# Estimates from a network trained on simulations for known or invented materials (not first-principles results)

With ML-r2SCAN with hybrid band edges, we obtain for a-Hf0.6Zn0.4O1.6 deposited on GaN (remark: a learned potential made the glass; this method failed a lab check) an electron barrier from the semiconductor into the insulator of 1.27 eV.
With ML-r2SCAN+rVV10 with HSE06 band edges, we obtain for monolayer SnSe2 on Ru(0001) (remark: this method failed a lab check) a barrier height Φ_Bn of 0.31 eV.